Machine-learning estimates, not calculations

body-centered cubic Ag₃PO₄(110) with a tetragonal V₃B₂(201) overlayer
functional: estimated r2SCAN+rVV10
remark: this method failed a lab check: work of separation
work of interfacial separation: 2.9 J/m^2

trigonal CaCd₂P₂(0001) with a cubic VH₂(111) overlayer
functional: estimated r2SCAN+rVV10
remark: this method failed a lab check: work of separation
work of interfacial separation: 0.7 J/m^2

Fe2P-type Pd₂Si(101̄0) with a tetragonal CoPt(100) overlayer
functional: estimated r2SCAN+rVV10
work of interfacial separation: 3.8 J/m^2

tetragonal Mo₅Si₃(100) with a tetragonal NbP(001) overlayer
functional: estimated r2SCAN+rVV10
work of interfacial separation: 4.6 J/m^2

orthorhombic Ru₂Si(100) with a cubic Ba₃SnO(100) overlayer
functional: estimated r2SCAN+rVV10
work of interfacial separation: 2.6 J/m^2

cubic ZnS(110) with a hexagonal LaCu₂(0001) overlayer
functional: estimated r2SCAN+rVV10
remark: this method failed a lab check: work of separation
work of interfacial separation: 1.2 J/m^2

RuAl(110)/Ta-terminated TaN(101̄1) (tungsten carbide type) stack
functional: estimated r2SCAN+rVV10
remark: this method has passed no lab check, and failed one on pairs that react
work of separation (WoS): 4.5 J/m^2

rhombohedral KLaO₂(101̄4) with a cubic TiRu(111) overlayer
functional: estimated r2SCAN+rVV10
remark: this method failed a lab check: work of separation
work of interfacial separation: 1.6 J/m^2

Ni(111)/β-NaFeO2-type LiGaO₂(100) stack
functional: estimated r2SCAN+rVV10
remark: this method failed a lab check: a work of adhesion's change between two substrates
work of separation (WoS): 2 J/m^2

orthorhombic RuP₂(101) with a cubic LaP(100) overlayer
functional: estimated r2SCAN+rVV10
work of interfacial separation: 1.8 J/m^2

orthorhombic Ba₂PdF₆(100) with a cubic Ir(100) overlayer
functional: estimated r2SCAN+rVV10
remark: this method failed a lab check: work of separation
work of interfacial separation: 1.1 J/m^2

monoclinic TaSe₃(101̄) with an orthorhombic Ag₃Sn(100) overlayer
functional: estimated r2SCAN+rVV10
work of interfacial separation: 0.5 J/m^2

orthorhombic RbO(011) with a half-Heusler YNiSb(110) overlayer
functional: estimated r2SCAN+rVV10
work of interfacial separation: 0.7 J/m^2

Th3P4-type Th₃Sb₄(110) with a hexagonal Nb₃S₄(101̄0) overlayer
functional: estimated r2SCAN+rVV10
remark: this method failed a lab check: work of separation
work of interfacial separation: 1.5 J/m^2

defect chalcopyrite ZnIn₂Se₄(100) with a cubic TbHg(100) overlayer
functional: estimated r2SCAN+rVV10
remark: this method failed a lab check: work of separation
work of interfacial separation: 2.5 J/m^2

cubic LiBr(110) with a cubic Ir(110) overlayer
functional: estimated r2SCAN+rVV10
remark: this method failed a lab check: work of separation
work of interfacial separation: 1.1 J/m^2

trigonal CaCd₂Sb₂(011̄1) with a tetragonal Mo₃B₂(110) overlayer
functional: estimated r2SCAN+rVV10
remark: this method failed a lab check: work of separation
work of interfacial separation: 2.5 J/m^2

Immm Ti3B4(001) on P2/c ScTaO4(010)
functional: estimated r2SCAN+rVV10
remark: this method failed a lab check: work of separation
work of interfacial separation: 1.7 J/m^2

trigonal IrGe₄(0001) with a rhombohedral MoB₂(101̄4) overlayer
functional: estimated r2SCAN+rVV10
work of interfacial separation: 2.7 J/m^2

Ir(001)/SiO₂(111) (α-cristobalite type) stack
functional: estimated r2SCAN+rVV10
remark: this method failed a lab check: a work of adhesion's change between two substrates
work of separation (WoS): 1 J/m^2

I41/a BaWO4(001) on P-3m1 SrMg2Sb2(0001)
functional: estimated r2SCAN+rVV10
work of interfacial separation: 0.7 J/m^2

bct Pa(110) with a rhombohedral LiPb(101̄1) overlayer
functional: estimated r2SCAN+rVV10
work of interfacial separation: 2.7 J/m^2

CuAu(101)/Ga₂O₃(112̄0) (corundum type) stack
functional: estimated r2SCAN+rVV10
remark: this method failed a lab check: a work of adhesion's change between two substrates
work of separation (WoS): 1.3 J/m^2

α-Li₂O(111) with a Fe2P-type Pd₂Si(0001) overlayer
functional: estimated r2SCAN+rVV10
remark: this method failed a lab check: work of separation
work of interfacial separation: 1 J/m^2

orthorhombic Sc₂Te₃(001) with a cubic LaSn₃(110) overlayer
functional: estimated r2SCAN+rVV10
remark: this method failed a lab check: work of separation
work of interfacial separation: 0.9 J/m^2

Ag(001)/rock salt-type ZrC(110) stack
functional: estimated r2SCAN+rVV10
remark: this method has passed no lab check, and failed one on pairs that react
work of separation (WoS): 2.3 J/m^2

columbite-type MgNb₂O₆(100) with a cubic ZrIr₃(110) overlayer
functional: estimated r2SCAN+rVV10
remark: this method failed a lab check: work of separation
work of interfacial separation: 1.9 J/m^2

trigonal Mg₄Ta₂O₉(0001) with a hexagonal CdSe(0001)A overlayer
functional: estimated r2SCAN+rVV10
work of interfacial separation: 0.6 J/m^2

cubic SrHg(111) with a trigonal SiTe₂(0001) overlayer
functional: estimated r2SCAN+rVV10
work of interfacial separation: 1.2 J/m^2

Li(110)/Ta-terminated aluminium diboride-type TaB₂(0001) stack
functional: estimated r2SCAN+rVV10
remark: this method has passed no lab check, and failed one on pairs that react
work of separation (WoS): 2.4 J/m^2

Fd-3m Si(110) on Pm-3m SrTiO3(110)
functional: estimated r2SCAN+rVV10
work of interfacial separation: 1.7 J/m^2

Fe(110)/rhenium diboride-type ReB₂(101̄0) stack
functional: estimated r2SCAN+rVV10
remark: this method has passed no lab check, and failed one on pairs that react
work of separation (WoS): 5 J/m^2